Predictions of a model fitted to DFT for real and hypothetical materials (not simulated directly):

ML-r2SCAN+rVV10 predicts that orthorhombic Ga2 La5 Rh1 [Pbam] has a calculated density of 6.69 g/cm^3.